1. CaHgP2O7 (P-1): ML-DFT-HSE06 electronic dielectric constant 3.00